{"compound": "ZrNi4Al8", "space_group": "I4/mmm", "method": "ML-DFT (r2SCAN)", "lowest Drude plasma frequency [eV]": 3.55}
{"compound": "RbCu2Br3", "space_group": "Cmcm", "method": "ML-r2SCAN+rVV10", "vib. free energy (298 K) [meV atom⁻¹]": -70}
{"compound": "LaYNb4", "space_group": "F-43m", "method": "ML-DFT (r2SCAN)", "energy of the lowest-lying plasmon [eV]": 10.3}
{"compound": "GaFe6Co3Cu2", "space_group": "Cm", "method": "ML-DFT (r2SCAN)", "cohesive energy per atom [eV per atom]": 4.42}
{"compound": "Co3Ni16Pd3Pt2", "space_group": "P3", "method": "ML-DFT (r2SCAN)", "energy of the lowest non-ferromagnetic order relative to the ferromagnetic state [meV per magnetic atom]": 21}
{"compound": "YSe on GaP(100)", "method": "ML-r2SCAN with HSE06 band edges", "remark": "this method failed a lab check", "Schottky barrier height for holes [eV]": 1.14}
{"compound": "SrMgBeCl6", "space_group": "C2/c", "method": "ML-r2SCAN + spin-orbit coupling", "E_g (r2SCAN+SOC) [eV]": 6.20}
{"compound": "Ba4PoO6", "space_group": "R-3c", "method": "ML-DFT (r2SCAN)", "effective LO phonon energy ħω_LO [meV]": 47.6}